Surrogate-model predictions for possibly hypothetical materials (not simulated directly)

largely disordered Lu3Cd on amorphous HfO2 by ML-r2SCAN (remark: a learned potential made the glass; this method failed a lab check) => Φm,eff 3.36 eV
BaW/amorphous ZrO₂ interface by ML-r2SCAN (remark: a learned potential made the glass; this method failed a lab check) => Φm,eff 3.55 eV
largely disordered LuHf/amorphous HfSiO₄ interface, with 7 O/nm² at the interface by ML-r2SCAN (remark: a learned potential made the glass; this method failed a lab check) => Φm,eff 3.59 eV
BaTa/amorphous HfSiO₄ interface, with 7 O/nm² at the interface by ML-r2SCAN (remark: a learned potential made the glass; this method failed a lab check) => Φm,eff 3.52 eV